Sr2FeScO5 (P21/c), (10-2) surface, from the bulk band edges by ML-r2SCAN => ionisation energy 4.63 eV
amorphous In0.8Al0.2O1.5 on 4H-SiC by ML-r2SCAN with hybrid band edges (remark: a learned potential made the glass; this method failed a lab check) => conduction band offset (CBO, In0.8Al0.2O1.5 relative to 4H-SiC) -1.85 eV
monoclinic LaNiZn11 (C2/m, No. 12) by ML-r2SCAN => plasma energy ħω_p 4.72 eV
Pb-terminated PbTiO3(100) (tetragonal perovskite structure) with a Zn(0001) overlayer by ML-r2SCAN+rVV10 (remark: this method failed a lab check) => separation work 0.58 J m-2
CaTiO3(100) (orthorhombic perovskite structure) with a Pt3Sn(111) overlayer by ML-r2SCAN+rVV10 with HSE06 band edges => Schottky barrier to the conduction band 0.54 eV
cubic RhZr2(111) slab (Pa-3, No. 205) by an ML model of the study of adsorption in HSE06+D4 (starting from r2SCAN's structures) => CO adsorption energy (HSE06+D4) -3.31 eV
amorphous Ta43Zr39La18 oxide by ML-r2SCAN+rVV10 (remark: a learned potential made the glass) => mass density (ρ) 6.82 g/cc
interface of SrxPb1−xHfO3 (x = 0.5) with BiYO3, pseudomorphic on KTa0.5Sb0.5O3(001) by an ML model of a dielectric-dependent hybrid+SOC (remark: this method failed a lab check) => valence-band offset (Sr0.5Pb0.5HfO3 minus BiYO3) -0.30 eV
a-SiLaAlON (26.8 at.% Si, 11.8 at.% La, 2 at.% Al, 29.7 at.% O and 29.7 at.% N) by ML-r2SCAN+rVV10 (remark: a learned potential made the glass) => mass density (ρ) 4.15 g/cc
rhombohedral Na5AuAs2 (R-3m, No. 166), one sodium and one arsenic atom with their lattice sites swapped, charge: 0 by ML-r2SCAN => close anti-site pair energy 2.55 eV
amorphous Si53La30Lu17 oxide by an ML model of a learned potential => mass density (ρ) 4.29 g/cc
Pm-3n V3Sb(110) contact to R-3m KYS2(0001) by ML-r2SCAN+rVV10 with HSE06 band edges (remark: this method failed a lab check) => Schottky barrier to the conduction band 1.12 eV
Ag3In/Si(110) Schottky junction, with Ba segregated at the interface by ML-r2SCAN => specific interface energy γi 0.63 J m-2
monoclinic Tl3ErSe3 (P21/m, No. 11) by ML-r2SCAN+rVV10 => average lattice thermal conductivity κL at 300 K without isotope scattering (Boltzmann transport equation, r2SCAN) 0.60 W/mK
amorphous lanthanum hafnium zirconium oxide (Hf/(La+Hf+Zr) = 0.26, Zr/(La+Hf+Zr) = 0.19) by ML-r2SCAN with HSE06's shift (remark: a learned potential made the glass; this method failed a lab check) => estimated optical band gap Eg from the Tauc plot 5.27 eV
amorphous Al68Sr20Ba12 oxynitride with 46% N by ML-r2SCAN+rVV10 (remark: a learned potential made the glass) => per-atom formation energy -2.29 eV/atom
NiSi2/ZnO(10-10) Schottky junction by ML-r2SCAN => specific interface energy γi 0.08 J m-2
orthorhombic Mn2TiAl (Pmm2, No. 25) by ML-r2SCAN => shear modulus of elasticity 68 GPa
trigonal Sr2CaCd6N6 (P-3m1, No. 164) by ML-evGW0 => estimated band-gap energy 0.82 eV
RuAl(110) contact to ML SnS2 by ML-r2SCAN+rVV10 => work of adhesion W_adh for rigid separation 5.86 J m-2
orthorhombic DyHfZr6Ni2N8 (C222, No. 21) by ML-r2SCAN (remark: 4f levels left out) => estimated band-gap energy 0.00 eV
CrP2/InGaAs2(110) Schottky junction by ML-r2SCAN => specific interface energy γi 1.32 J m-2
rhombohedral CdGa2Se2 (R-3m, No. 166), interstitial Cd (Cd_i) diffusion, ion charge: 2, path: the easiest by ML-r2SCAN+rVV10 on a learned potential's paths => diffusion barrier 0.34 eV
Mo, dilute solid solution of tin by ML-r2SCAN => dissolution energy from the elemental solute 0.58 eV
tetragonal Na2PbSnS4 (I-42m, No. 121) by ML-r2SCAN+rVV10 => effective hole mass 0.75 m₀
amorphous boron tin indium gallium oxide (Sn/(B+Sn+In+Ga) = 0.24, In/(B+Sn+In+Ga) = 0.22, Ga/(B+Sn+In+Ga) = 0.22) by ML-r2SCAN+rVV10 (remark: a learned potential made the glass) => per-atom formation energy -2.04 eV/atom
triclinic Gd4Sn3O12 (P1, No. 1), Gd interstitial (Gd_i) by ML-r2SCAN with HSE06 band edges (remark: further charges may be stable) => ε(+/0) − Ev 4.15 eV
amorphous yttrium hafnium zirconium oxide (Hf/(Y+Hf+Zr) = 0.39, Zr/(Y+Hf+Zr) = 0.06) by ML-r2SCAN+rVV10 (remark: a learned potential made the glass) => mass density (ρ) 6.90 g/cc
rhombohedral Sc5Al6Fe2Rh2 (R3, No. 146) by ML-r2SCAN => plasma energy ħω_p 1.93 eV
interface of GaAs with In0.5625Al0.25Ga0.1875As0.8125P0.1875, pseudomorphic on InP(110) by ML-HSE06+SOC (remark: this method failed a lab check) => conduction-band offset (In0.5625Al0.25Ga0.1875As0.8125P0.1875 minus GaAs) 0.25 eV
amorphous zinc tungsten germanium oxide (W/(Zn+W+Ge) = 0.11, Ge/(Zn+W+Ge) = 0.1) by ML-r2SCAN (remark: a learned potential made the glass) => DC dielectric constant 13.2
K(110) on Nb2C(01−11) (anti-CdI2 structure) by ML-r2SCAN+rVV10 (remark: this method failed a lab check) => separation work 0.87 J m-2